# Neural-network predictions for possibly hypothetical materials

At the ML-r2SCAN meta-GGA level, Y3InSe6 (yttrium indium selenide) [Cmc21] (T/K = 300) shows a lattice contribution to thermal conductivity in the isotopically pure limit of 1.86 W m-1 K-1.

At the ML-r2SCAN meta-GGA level, Y2Rh3Si (yttrium rhodium silicide) [R-3m] shows an intrinsic resistivity at 300 K of 24.1 uOhm cm.

At the ML-r²SCAN+rVV10 level, Hf–Sr–Sb–S glass (57 at.% Hf, 25 at.% Sr, 15 at.% Sb and 3 at.% S) (remark: a learned potential made the glass) shows a formation energy per atom of -0.23 eV per atom.

At the ML-r2SCAN meta-GGA level, Zr–H glass (88 at.% Zr and 12 at.% H, mass density 2.099 g cm⁻³) (remark: a learned potential made the glass) shows a static relative permittivity of 16.5.

According to ML-r²SCAN with HSE06's shift, Ge–Sb–Te–Se glass (29 at.% Ge, 11 at.% Sb, 28 at.% Te and 32 at.% Se) (remark: a learned potential made the glass; this method failed a lab check) has an estimated Tauc gap of 0.85 eV.

At the ML-r²SCAN+rVV10 level, amorphous Nb43Ti40Ba17 oxide (remark: a learned potential made the glass) shows a density of 4.52 g/cm^3.

According to ML-r2SCAN meta-GGA, the (112) face of Ca2Pd2Al intermetallic [Immm] has an E_vac − E_F of 3.33 eV.

At the ML-r²SCAN+rVV10 level, the (11-1) surface of RbNpBr6 [C2/c] shows a surface formation energy of 0.16 J/m2.

At the ML-r²SCAN+rVV10 with HSE06 band edges level, the Y (0001)–BaF2 (111) (fluorite structure) interface shows an n-type barrier height of 1.54 eV.

According to ML-r²SCAN+rVV10 with HSE06 band edges, a H interstitial (H_i) in sulvanite-type copper tantalum telluride (at the allowed chemical potentials that minimize its formation energy) (remark: further charges may be stable) has a formation energy with the Fermi level at midgap of 1.79 eV.

According to ML-r²SCAN+rVV10 with HSE06 band edges, Nb(110) on ThO2(110) (fluorite structure) has an n-type barrier height of 1.92 eV.

According to ML-r²SCAN with HSE06's shift, Ga–Te–Se glass (8 at.% Ga, 81 at.% Te and 11 at.% Se) (remark: a learned potential made the glass; this method failed a lab check) has an estimated Tauc gap of 0.58 eV.

At the ML-r2SCAN meta-GGA level, La2Cu3IrSi4 (lanthanum copper iridium silicide) [P-4m2] shows a shear elastic modulus of 65 GPa.

According to ML-r²SCAN+U+rVV10, Cs3TlMn2Cl9 (cesium thallium manganese chloride) [P-3m1] has an estimated VBM–CBM gap of 0.00 eV.

According to ML-DD-RSH-CAM, Sn on In's site in CuIn3P2Te2 [P-4m2] (remark: further charges may be stable) has a (+1/0) CTL above the VBM of 0.93 eV.

According to ML-r²SCAN+rVV10, two-layer CrTe3 (remark: this method failed a lab check) has a work of separation of 0.417 J/m2.